ML-DFT-HSE06 gives Ba2CoSi2O7 [#113] a formation energy of -2.86 eV per atom.
ML-vdW-DF3-opt2 gives mercury beryllium sulfide (Hg3BeS4) [#31] a formation energy of -0.38 eV per atom.
ML-DFT-r2SCAN predicts that Ba2As2O5 [#155] has a formation energy of -2.23 eV per atom.
ML-DFT-r2SCAN predicts that the Fe-Ir-Be compound Fe2IrBe [#189] has a formation energy of -0.19 eV per atom.
ML-DFT-r2SCAN predicts that barium manganese niobium oxide (Ba3MnNb32O56) [#6] has a formation energy of -2.73 eV per atom.
ML-DFT-r2SCAN predicts that potassium cobalt iridium sulfide (K4CoIr3S8) [#166] has a formation energy of -0.84 eV per atom.
ML-DFT-r2SCAN gives yttrium iridium germanide (YIr3Ge2) [#191] a formation energy of -0.68 eV per atom.
ML-r2SCAN+rVV10 predicts that Mg3Sb2As4 [#166] has a formation energy of -0.35 eV per atom.